Properties predicted by machine learning for real and hypothetical materials (not first-principles results)

Calculations on La7Cu16ZrO32 [No. 1] with ML-r2SCAN+U yield a bulk elastic modulus of 156 GPa. With ML-r2SCAN, we obtain for La6RhIn2 [No. 189] a bulk elastic modulus of 41 GPa. With ML-PBEsol, we obtain for Ni3IrPt2 [No. 12] a bulk elastic modulus of 266 GPa. Calculations on Sr4CaYCu4Co2O14 [No. 12] with ML-r2SCAN+U yield a bulk elastic modulus of 130 GPa. With ML-r2SCAN, we obtain for Y3Zr9In4N19 [No. 46] a bulk elastic modulus of 181 GPa. With ML-r2SCAN+rVV10, we obtain for C3F10Cl2S2O4 [P-1] a bulk elastic modulus of 11 GPa. With ML-r2SCAN+U+rVV10, we obtain for C2Se [No. 63] a bulk elastic modulus of 61 GPa. Calculations on Zr9Sc8Bi6O39 [No. 62] with ML-r2SCAN+rVV10 yield a bulk elastic modulus of 161 GPa. Calculations on La3DyCrSnC2 [No. 225] with ML-r2SCAN yield a bulk elastic modulus of 76 GPa. Calculations on Ce2Ni3FeAs4 [No. 75] with ML-r2SCAN yield a bulk elastic modulus of 113 GPa. Calculations on Fe3Co2Si3 [I-42d] with ML-r2SCAN yield a bulk elastic modulus of 216 GPa. Calculations on Cu2CdSiSe4 [I-42m] with ML-PBEsol yield a bulk elastic modulus of 69 GPa. With ML-r2SCAN, we obtain for Y2MnPd2Pt5 [No. 14] a bulk elastic modulus of 163 GPa. With ML-r2SCAN+rVV10, we obtain for ZnPt2B [Cmcm] a bulk elastic modulus of 209 GPa. With ML-r2SCAN, we obtain for BiYCoAlO6 [No. 4] a bulk elastic modulus of 195 GPa. Calculations on Lu2FeGeSi [No. 12] with ML-r2SCAN yield a bulk elastic modulus of 96 GPa. With ML-r2SCAN+rVV10, we obtain for Sr2LiCdCuGeS10 [P-1] a bulk elastic modulus of 41 GPa. With ML-r2SCAN, we obtain for CaTiH2C2 [No. 35] a bulk elastic modulus of 88 GPa. Calculations on RhBO3 [P6322] with ML-r2SCAN yield a bulk elastic modulus of 238 GPa. Calculations on Pt31HfS32 [No. 44] with ML-r2SCAN yield a bulk elastic modulus of 140 GPa. With ML-r2SCAN, we obtain for Nb3Co4B7 [No. 63] a bulk elastic modulus of 294 GPa. Calculations on K2HI2O6Cl [No. 29] with ML-r2SCAN+rVV10 yield a bulk elastic modulus of 28 GPa. With ML-r2SCAN, we obtain for LiAg2Al3 [No. 123] a bulk elastic modulus of 82 GPa. With ML-r2SCAN+rVV10, we obtain for K3YS3 [P21/c] a bulk elastic modulus of 22 GPa.